These calculated values have been blurred a little, so none is exact

Formula & Symmetry & System & Theory & Remark & Result \\
\hline
BN & F-43m & complex of Be substituting for B and a H_i interstitial & approximate HSE06 & - & binding energy of the pair in charge state 0 1.57 eV \\
4H-SiC & - & P at a C site paired with an extra, interstitial F atom & approximate HSE06 & - & neutral binding energy 3.41 eV \\
α-GaN & - & nearest-neighbor pair of a nitrogen atom at an interstitial site and a Si_Ga substitution & approximate HSE06 & - & charge-conserving binding energy for Si_Ga(+1) + N_i(-1) → Si_Ga–N_i(0) 1.5 eV \\
m-HfO2 & - & In on Hf's site next to Si on Hf's site & approximate HSE06 & the host may rearrange around In_Hf–Si_Hf(+1) & binding energy of the complex formed via In_Hf(0) + Si_Hf(+1) → In_Hf–Si_Hf(+1) 0.84 eV \\